Neural-network predictions (not simulated directly):

Calculations on the Cr₃Ge–Ga₂AsP(001) interface with ML-r2SCAN with HSE06 band edges (remark: this method failed a lab check) yield an electron Schottky barrier of 1.08 eV.

Calculations on the LaOs₂–InGaP₂(110) interface with ML-r2SCAN with HSE06 band edges (remark: this method failed a lab check) yield an electron Schottky barrier of 0.71 eV.

With ML-r2SCAN with HSE06 band edges, we obtain for VAu2 on diamond(110) (remark: this method failed a lab check) an electron Schottky barrier of 4.08 eV.

Calculations on Fe3Ge on H-terminated diamond(001) with ML-r2SCAN with HSE06 band edges (remark: this method failed a lab check) yield an electron Schottky barrier of 4.91 eV.

With ML-r2SCAN with HSE06 band edges, we obtain for the Mo₃Si–Ge(111) interface (remark: this method failed a lab check) an electron Schottky barrier of 0.61 eV.

Calculations on OsO2 on Ge(111) with ML-r2SCAN with HSE06 band edges (remark: this method failed a lab check) yield an electron Schottky barrier of 0.43 eV.

Calculations on RhGa on AlGaAs2(110) with ML-r2SCAN with HSE06 band edges (remark: this method failed a lab check) yield an electron Schottky barrier of 0.92 eV.

With ML-r2SCAN with HSE06 band edges, we obtain for the YAg–Si(110) interface (remark: this method failed a lab check) an electron Schottky barrier of 0.34 eV.

Calculations on W2B on In2AsP(001) with ML-r2SCAN with HSE06 band edges (remark: this method failed a lab check) yield an electron Schottky barrier of -0.02 eV.

With ML-r2SCAN with HSE06 band edges, we obtain for the Yb₃Ge₅–GaN(101̄0) interface (remark: this method failed a lab check) an electron Schottky barrier of 0.97 eV.

Calculations on the CoGa₃–AlGaAs₂(110) interface with ML-r2SCAN with HSE06 band edges (remark: this method failed a lab check) yield an electron Schottky barrier of 0.94 eV.

Calculations on the EuSi₂–Si(111) interface, with As segregated at the interface with ML-r2SCAN with HSE06 band edges (remark: this method failed a lab check) yield an electron Schottky barrier of 0.42 eV.

Calculations on Nb3Sb on Ga2AsP(001) with ML-r2SCAN with HSE06 band edges (remark: this method failed a lab check) yield an electron Schottky barrier of 1.01 eV.

Calculations on the NiGe–4H-SiC(0001) interface with ML-r2SCAN with HSE06 band edges (remark: this method failed a lab check) yield an electron Schottky barrier of 1.45 eV.

Calculations on the Ni₂B–InGaP₂(001) interface with ML-r2SCAN with HSE06 band edges (remark: this method failed a lab check) yield an electron Schottky barrier of 0.88 eV.

Calculations on FeGe on Si(110), with segregated Au with ML-r2SCAN with HSE06 band edges (remark: this method failed a lab check) yield an electron Schottky barrier of 0.53 eV.

With ML-r2SCAN with HSE06 band edges, we obtain for the Sb–AlN(101̄0) interface (remark: this method failed a lab check) an electron Schottky barrier of 2.51 eV.

With ML-r2SCAN with HSE06 band edges, we obtain for the Nb₂Se₃–Si(110) interface, with In segregated at the interface (remark: this method failed a lab check) an electron Schottky barrier of 0.45 eV.

Calculations on WB2 on 6H-SiC(000-1) with ML-r2SCAN with HSE06 band edges (remark: this method failed a lab check) yield an electron Schottky barrier of 0.38 eV.

With ML-r2SCAN with HSE06 band edges, we obtain for the Au₃Cu–InP(110) interface (remark: this method failed a lab check) an electron Schottky barrier of 0.49 eV.

Calculations on the Nb₃Os–GaN(101̄0) interface with ML-r2SCAN with HSE06 band edges (remark: this method failed a lab check) yield an electron Schottky barrier of 0.78 eV.

With ML-r2SCAN with HSE06 band edges, we obtain for the PdSn–GaAs(110) interface (remark: this method failed a lab check) an electron Schottky barrier of 0.74 eV.

With ML-r2SCAN with HSE06 band edges, we obtain for the PtGe₂–Cd₂SeTe(001) interface (remark: this method failed a lab check) an electron Schottky barrier of 0.15 eV.

With ML-r2SCAN with HSE06 band edges, we obtain for the Cu₂As–ZnO(0001̄) interface (remark: this method failed a lab check) an electron Schottky barrier of 0.64 eV.